Approximate values from a learned model for possibly hypothetical materials (not calculations).

At the ML-HSE06 hybrid DFT level, Sb_Sn in Ba2Sn3O8 (No. 12) (remark: further charges may be stable) shows a donor level (0/1+) above E_v of 3.8 eV.
At the ML-r2SCAN with HSE06 band edges level, v_As in BeZnTi2As4 (No. 82) (remark: further charges may be stable) shows an acceptor level (1-/0) above E_v of 0.9 eV.
According to ML-r2SCAN+rVV10 with HSE06 band edges, tetragonal Ba2PbO4 (110)/cubic BaSnO3 (110) has a barrier height for holes going from Ba2PbO4 to BaSnO3 of 0.7 eV.
According to ML-r2SCAN+rVV10 with HSE06 band edges, P213 RhSi(110) on I-42d ZnSnP2(110) (remark: this method failed a lab check) has an electron injection barrier of 0.9 eV.
At the ML-DD-RSH-CAM level, Al on Mg's site in Li4Sr2MgSi2N6 (C2/m) (remark: further charges may be stable) shows a donor level (0/1+) above E_v of 4.0 eV.
According to ML-HSE06 with spin–orbit coupling, the Zn0.5Hg0.5Te–GaSb heterointerface, coherently strained to (001)-oriented In0.125Al0.875Sb (remark: this method failed a lab check) has a barrier height for electrons going from Hg0.5Zn0.5Te to GaSb of 0.1 eV.
At the ML-HSE06 hybrid DFT level, Zr on Y's site in Y2Hf2O5Se2 (I4/mmm) (remark: further charges may be stable) shows an acceptor level (1-/0) above E_v of 3.0 eV.
According to ML-r2SCAN+U+rVV10, Sr3TiGe2O9 (P-3m1) has an incompressibility of 201 GPa.
According to ML-HSE06 hybrid DFT, Na_Ba in Ba2SrWO6 (No. 12) (remark: further charges may be stable) has a donor level (0/1+) above E_v of 0.9 eV.
At the ML-r2SCAN+rVV10 level, the (101) surface of Sc2Te (Pnma) shows a surface energy σ of 1.1 J/m2.
At the ML-r2SCAN+rVV10 level, Ni(111) on Mo2C(111) (ζ-Fe2N structure) (remark: this method failed a lab check) shows a separation work of 3.8 J/m2.
According to ML-r2SCAN meta-GGA, Os2CuMg3 (P-3m1) has an E_form of 0.1 eV atom⁻¹.
According to ML-r2SCAN+rVV10, Li2CeP2 (No. 164) has an incompressibility of 58 GPa.
According to ML-HSE06 with spin–orbit coupling, the GaSb0.375N0.625–AlSb0.3125As0.6875 heterointerface, coherently strained to (001)-oriented GaAs0.0625Sb0.9375 (remark: this method failed a lab check) has a barrier height for holes going from GaN0.625Sb0.375 to AlAs0.6875Sb0.3125 of 0.3 eV.
According to ML-r2SCAN meta-GGA, amorphous SiO2/HfO2 with an oxide layer of 75% Ga and 25% Tb (remark: a learned potential made the glass; this method failed a lab check; the HfO2 is largely crystalline) has a shift in threshold voltage of -0.05 V.
According to ML-r2SCAN with HSE06's shift, amorphous Nb42Mo31P27 oxide (remark: a learned potential made the glass; this method failed a lab check) has an estimated optical band gap E_g from the Tauc plot of 4.0 eV.
According to ML-r2SCAN+rVV10, the (010) surface of C25H28O4 (No. 1) has a surface energy σ of 0.1 J/m2.
According to ML-r2SCAN meta-GGA, BiB4N4 (P21/c) has a rigidity modulus of 49 GPa.
At the ML-r2SCAN with HSE06's shift level, amorphous Au48Ti35La17 oxide (remark: a learned potential made the glass; this method failed a lab check) shows an estimated optical band gap E_g from the Tauc plot of 3.5 eV.
At the ML model of the study of adsorption in HSE06+D4 (starting from r2SCAN's structures) level, the (001) surface of Lu4Te5 (I4/m) shows a HSE06+D4 adsorption energy of nitrogen of -0.1 eV.
According to ML-r2SCAN meta-GGA, BYGa2O6 (No. 146) has an E_form of -2.6 eV atom⁻¹.
At the ML-r2SCAN and r2SCAN+rVV10 level, Na2BeSnAs2 (P3m1) shows a low-frequency dielectric constant of 14.
At the ML-r2SCAN meta-GGA level, Cd3SSe2 (No. 13) shows a r2SCAN electronic dielectric constant of 6.8.
At the ML-TASK level, AlTe (R-3m) shows an estimated band gap of 1.7 eV.